Neural-network predictions for materials that may not exist (not first-principles results).

crystal & space group & theory & shear modulus G [GPa] \\
\hline
Ba2NiSeO6 & R-3m & ML-r²SCAN+U & 55 \\